Rough figures, taken from calculations and perturbed at random.

If you need the E_rel (lowest found at r = 2.52 Å, q = 0, zero at the nearest pair) for Si at a substitutional site next to Si at a substitutional site (Si_C–Si_C) in cubic diamond (C), approximate r2SCAN gives about -3.42 eV.
Question: For Te in place of Ge or Si at the interface of Si0.5Ge0.5 on Si(110) (1.19×10¹⁴ per cm²) (remark: the alloy is an ordered stand-in), what is the total energy with the impurity replacing Si in the first atomic layer of Si minus that with it at the main interface site in approximate r2SCAN? Answer: 0.06 eV.
The transition level ε(-2/-3) measured from the VBM obtained with approximate PBE0 for a missing Si atom (v_Si) in sinoite (Si₂N₂O) (remark: the host may rearrange around v_Si(-2); v_Si(-3) may not be converged; v_Si can rearrange into a lower defect) is about 4.47 eV.
For Si₀.₅Ge₀.₅ contacted by amorphous Ti₀.₅₀(Si,Ge)0.50 (wide sample 3) with the Si atom at site 3 of plane 5 (first neighbours: 1 Ge, 3 Si) replaced by S, approximate HSE06 with spin–orbit coupling gives the change in electron barrier height (ΔΦ_B,n) as -0.62 eV.
Property: rigid work of separation; system: Cr₃Ta on ZrO₂ (remark: a learned potential made the glass); approximate r2SCAN value: about 3.47 J/m2.
If you need the binding energy (positive = bound) for Sb_Ge[+1] + Sb_Ge[+1] ⇌ (Sb_Ge–Sb_Ge)[+2] for a Sb substitutional on Ge next to a Sb substitutional on Ge (Sb_Ge–Sb_Ge) in tetragonal GeO₂, approximate HSE06 gives about -0.43 eV.
What does approximate r2SCAN give for the grain boundary segregation free energy of iridium in hexagonal close-packed cobalt at 750 K? -0.1 eV.
With approximate HSE06, the binding energy (positive = bound) for neutral pair from neutral constituents for N on C's site next to S on C's site in 4H-SiC (P63mc) is 0.41 eV.
When a B substitutional on Ga next to an Al substitutional on Ga (B_Ga–Al_Ga) in α-GaN is treated with approximate HSE06, the transition level ε(+1/0) measured from the VBM is about 0.36 eV.
